Q: What does ML-HSE give for Mg4TiN4 (Cmcm)?
A: The estimated bandgap energy is 3.11 eV.